Estimates, from a fitted model

Each compound, then its ML-estimated formation enthalpy [eV per atom]
Cu₄Mo₃ is 0.10
N₂OSe₂ is 0.25
InPd₂Ti is -0.57
C₃Ga₄ is 0.16
PrTl₂ is -0.48
FeMoNb₂O₁₀Rb₂ is -2.42
FeGeLi₂ (Pm3̄m) is -0.24
Ca0.987Pr0.013F2.013 (Fm-3m) is -4.25
BrLa₆Na₂O₁₀Rb is -3.21
ClLa₂N₃Pt (Cmmm) is -1.29
ErZn₁₃ is -0.20
Br₄Hf is -1.58
EuNi₂ is -0.29
Ag₂F₅In is -1.91
AuRh2 is 0.12
BIO (R3m) is -1.42
Ga1.7Cu0.3Se2.01 is -0.73
Br₆K₂Pb (P2₁/c) is -1.28
Mg₃Mo₅O₁₆ is -2.29
Ca₇Cu₃ is -0.10
C₂CuO₆Zn is -1.48
Ag₁₄K₄Te₉ is -0.40
Cl₆LaNaRb₂ is -2.44
Ni2OP (Fm-3m) is -0.85
Cl₂MoO₂ is -1.48
Br₂H₂N₃NaTi₂ is -1.16
AgAs₃BrI₉ is -0.21
MgO₂Rb₂ is -1.97
FeNiRb₂ is 0.20
YV3 is 0.03
thallium tribromide (TlBr₃) is -0.58
H₄I₂NiO₂ is -0.79